Machine-learning estimates, not calculations

Calculations on Cr hopping via vacancies in SiC [P63mc] (4H, on C's site, paired with a vacancy of C, charge -2) with ML-estimated HSE06 yield a migration barrier of 4.29 eV. With ML-predicted HSE06, we obtain for a complex of a Fe interstitial and a Ni interstitial in α-Al2O3 an association energy for Fe_i(+3) + Ni_i(+2) → Fe_i–Ni_i(+5) of -1.94 eV. Calculations on a complex of a Sc_Ge substitution and W substituting for Si in SiGe, ordered as zinc blende (the real alloy is random) with estimated HSE06 (remark: shallow levels aren't counted) yield a transition level above valence band (0/-1) of 1.01 eV. With ML-estimated r²SCAN, we obtain for vanadium migration by the interstitial mechanism in CaF2 [Fm-3m] (fluorite-type, charge +2) a migration barrier of 2.06 eV. Calculations on interstitial Cu beside substitutional Mo on the Ga sublattice in β-Ga2O3 with ML-predicted HSE06 (remark: shallow levels aren't counted) yield a +4/+3 thermodynamic level (from VBM) of 1.34 eV. Calculations on migration of interstitial Fe in ZnTe [F-43m] (zinc-blende, charge +2) with ML-estimated HSE06 yield a migration barrier of 0.58 eV. With surrogate DFT-HSE06, we obtain for a complex of vanadium at an interstitial site and F at an interstitial site in baddeleyite-type HfO2 a complex binding energy (F_i^-1 + vanadium_i^+3 -> (F_i-vanadium_i)^+2, positive = bound) of 1.1 eV. Calculations on a single K interstitial and the S_C substitutional defect on neighbouring sites in diamond with ML-predicted HSE06 yield a binding energy with the Fermi level at the conduction band's bottom of 2.9 eV. Calculations on Zr_i in charge state +4 in LaAlO3 (rhombohedral) with estimated r2SCAN yield an activation energy for migration of 2.82 eV. Calculations on substitutional phosphorus on the gallium sublattice paired with a gallium atom at an interstitial site in wurtzite GaN with ML-predicted HSE06 yield an energy lowering upon pairing, P_Ga(0) + Ga_i(+1) + e⁻ → P_Ga–Ga_i(0) of 2.38 eV. Calculations on Ag on Ga's site next to interstitial Mn in zinc-blende GaP with surrogate HSE06 (remark: shallow levels aren't counted) yield a (-1/-2) level measured from the valence band maximum of 2.11 eV. With surrogate HSE06, we obtain for F on O moving with a neighbouring V_O in charge state +1 in TiO2 (rutile) a diffusion barrier of 2.01 eV. Calculations on interstitial Co next to interstitial Ni in monoclinic ZrO2 with ML-predicted HSE06 yield a binding energy with the Fermi level at the conduction band's bottom of 0.39 eV. Calculations on Li on the Al site next to a Sn_Al substitution in wurtzite AlN with ML-HSE06 yield a binding energy at E_F = the valence band's top of -0.17 eV. Calculations on the Ag_Si substitutional defect and the Al-on-Si substitution side by side in diamond cubic Si [Fd-3m] with surrogate HSE06 yield a pair binding energy at total charge -1 of 0.75 eV. With ML-estimated HSE06, we obtain for the Ge_In-Nb_In complex in bixbyite In2O3 [Ia-3] a E_B (neutral) of -0.48 eV. Calculations on the O interstitial in the first coordination shell of the Li interstitial in HfZrO4 [Pc] (an ordered alloy) with surrogate HSE06 (remark: shallow levels aren't counted) yield a position of the -1/-3 level above the VBM of 5.41 eV. Calculations on the O-on-Se substitution in the first coordination shell of substitutional La on the W site in bulk 2H-WSe2 with surrogate HSE06 yield a binding energy of the +1 complex of 1.03 eV. Calculations on Bi in place of one Ge atom paired with a Ni atom at an interstitial site in diamond-cubic Ge [Fd-3m] with ML-HSE06 yield a binding energy (positive if they attract) (Fermi level at the conduction band's bottom) of -0.1 eV. With surrogate HSE06, we obtain for the nearest-neighbour pair of substitutional Y on the Mg site and C substituting for O in rock-salt MgO (remark: shallow levels aren't counted) a (+3/+2) level measured from the valence band maximum of 1.74 eV. With ML-HSE06, we obtain for a single Li interstitial next to Hf occupying one Y site in bixbyite Y2O3 (remark: shallow levels aren't counted) a transition level below conduction band (0/-1) of 0.1 eV. With surrogate HSE06, we obtain for gallium replacing an arsenic atom next to titanium at a gallium site in zinc-blende GaAs a defect-pair binding energy for Ga_As(-1) + Ti_Ga(+1) → Ga_As–Ti_Ga(0) of 0.81 eV. With estimated HSE06, we obtain for W on B's site next to interstitial Mn in bulk hexagonal BN a binding energy (positive if they attract) (Fermi level at the conduction band's bottom) of 2.06 eV. Calculations on an interstitial Be atom paired with I at a site normally held by N at nearest-neighbour distance in β-Si3N4 with estimated HSE06 yield a E_B (neutral) of 1.08 eV. With ML-predicted HSE06, we obtain for Fe on Si's site next to Na on Si's site in quartz (SiO2) [P3221] a binding energy for E_F pinned at the conduction band's bottom of -1.9 eV. With ML-predicted r2SCAN, we obtain for interstitial Cu atoms [0] in CdTe (zinc-blende) a migration energy of 0.39 eV. With surrogate HSE06, we obtain for S on the O sublattice directly beside Y occupying one Zn site in wurtzite ZnO a binding energy (positive if they attract) (between neutral defects) of -0.18 eV.